Estimated by a model fitted to DFT

Q: What does surrogate r2SCAN+rVV10 give for FeBO3(10-11) (R-3c) grown on ZnSb2O6(101) (P42/mnm)?
A: The ideal work of separation is 1.3 J/m^2.

Q: What does surrogate r2SCAN+rVV10 give for IrGe4(10-11) (P3121) grown on Pt2Si(100) (I4/mmm)?
A: The ideal work of separation is 2.3 J/m^2.

Task: estimate the surrogate r2SCAN+rVV10 result for CsICl2(10-11) (R-3m) grown on RuSb2(110) (Pnnm).
Answer: ideal work of separation 1.1 J/m^2

Task: estimate the surrogate r2SCAN+rVV10 result for La4Ti3O12(0001) (R-3) grown on BaNiO3(10-10) (P63/mmc).
Answer: ideal work of separation 1 J/m^2

Task: estimate the surrogate r2SCAN+rVV10 result for RuAl(111) (Pm-3m) grown on Li(111) (Im-3m).
Answer: ideal work of separation 3 J/m^2

Q: What does surrogate r2SCAN+rVV10 give for NbTe2(20-1) (C2/m) grown on SiO2(100) (I-42d) (remark: this method failed a lab check: work of separation)?
A: The ideal work of separation is 0.5 J/m^2.

Q: What does surrogate r2SCAN+rVV10 give for Na3As(10-10) (P63/mmc) grown on AlN(10-10) (P63mc)?
A: The ideal work of separation is 1.1 J/m^2.

Task: estimate the surrogate r2SCAN+rVV10 result for NiAl(110)/La2O3(0001) (A-type sesquioxide type) (remark: this method failed a lab check: a work of adhesion's change between two substrates).
Answer: ideal work of separation 1.1 J/m^2

Task: estimate the surrogate r2SCAN+rVV10 result for Al(110) (Fm-3m) grown on CaNb2O4(100) (Pbcm) (remark: this method failed a lab check: work of separation).
Answer: ideal work of separation 1.4 J/m^2

Task: estimate the surrogate r2SCAN+rVV10 result for HfSi(210) (Pnma) grown on TmIn3(100) (Pm-3m).
Answer: ideal work of separation 2 J/m^2

Task: estimate the surrogate r2SCAN+rVV10 result for Ta2GaC(0001) (P63/mmc) grown on Nb5B6(010) (Cmmm).
Answer: ideal work of separation 4.9 J/m^2

Q: What does surrogate r2SCAN+rVV10 give for In2Ge2O7(110) (C2/m) grown on BaO(100) (Fm-3m)?
A: The ideal work of separation is 1 J/m^2.

Q: What does surrogate r2SCAN+rVV10 give for HfSiS(001) (P4/nmm) grown on Al2O3(100) (C2/m) (remark: this method failed a lab check: work of separation)?
A: The ideal work of separation is 0.4 J/m^2.

Q: What does surrogate r2SCAN+rVV10 give for MoO2(100) (P42/mnm) grown on Mn2Au(103) (I4/mmm)?
A: The ideal work of separation is 1.8 J/m^2.

Q: What does surrogate r2SCAN+rVV10 give for TiAl(101) on N-ended TaN(11−21) (ε-TaN structure) (remark: this method has passed no lab check, and failed one on pairs that react)?
A: The ideal work of separation is 3.5 J/m^2.

Q: What does surrogate r2SCAN+rVV10 give for Hf2Ge(211) (I4/mcm) grown on W(110) (Im-3m)?
A: The ideal work of separation is 4.9 J/m^2.

Task: estimate the surrogate r2SCAN+rVV10 result for Fm-3m YH2(110) on P4/nmm PaAs2(001).
Answer: ideal work of separation 1.4 J/m^2

Task: estimate the surrogate r2SCAN+rVV10 result for I-42d CuInS2(110) on Cmce BaSiN2(010).
Answer: ideal work of separation 0.5 J/m^2

Task: estimate the surrogate r2SCAN+rVV10 result for Ni3Sn4(001) (C2/m) grown on Sb2Te(0001) (P-3m1).
Answer: ideal work of separation 1 J/m^2

Q: What does surrogate r2SCAN+rVV10 give for GdVO4(100) (I41/amd) grown on PbTe(110) (Fm-3m)?
A: The ideal work of separation is 0.6 J/m^2.

Q: What does surrogate r2SCAN+rVV10 give for TbHg(100) (Pm-3m) grown on TaN(10-10) (P-62m)?
A: The ideal work of separation is 4 J/m^2.

Q: What does surrogate r2SCAN+rVV10 give for YH2(111) (Fm-3m) grown on V2B3(111) (Cmcm)?
A: The ideal work of separation is 2.1 J/m^2.

Task: estimate the surrogate r2SCAN+rVV10 result for ThCu2P2(10-11) (P-3m1) grown on AgInTe2(110) (I-42d).
Answer: ideal work of separation 0.6 J/m^2

Q: What does surrogate r2SCAN+rVV10 give for ZrSi(010) (Cmcm) grown on RuAl(100) (Pm-3m)?
A: The ideal work of separation is 5.3 J/m^2.

Q: What does surrogate r2SCAN+rVV10 give for CsCl(100) (Pm-3m) grown on Gd3BiO3(100) (C2/m)?
A: The ideal work of separation is 0.8 J/m^2.

Task: estimate the surrogate r2SCAN+rVV10 result for MoP2(111) (Cmc21) grown on Ca(111) (Fm-3m).
Answer: ideal work of separation 2.3 J/m^2

Q: What does surrogate r2SCAN+rVV10 give for P-6m2 MoC(11-20) on R-3m BaNiF6(11-20) (remark: this method failed a lab check: work of separation)?
A: The ideal work of separation is 2.6 J/m^2.

Q: What does surrogate r2SCAN+rVV10 give for Ti5Si4(001) (P41212) grown on OsAl2(001) (I4/mmm) (remark: this method failed a lab check: work of separation)?
A: The ideal work of separation is 3 J/m^2.

Task: estimate the surrogate r2SCAN+rVV10 result for Cr(110) (Im-3m) grown on Mg(10-11) (P63/mmc).
Answer: ideal work of separation 2.6 J/m^2

Q: What does surrogate r2SCAN+rVV10 give for MoGe2(101) (Pnma) grown on Nb5Ge3(211) (I4/mcm)?
A: The ideal work of separation is 3.3 J/m^2.

Task: estimate the surrogate r2SCAN+rVV10 result for Li(110)/TaN(10−10) (tungsten carbide structure) (remark: this method has passed no lab check, and failed one on pairs that react).
Answer: ideal work of separation 2.1 J/m^2

Task: estimate the surrogate r2SCAN+rVV10 result for Pm-3m YMg(110) on Pm-3m RuAl(110).
Answer: ideal work of separation 3.4 J/m^2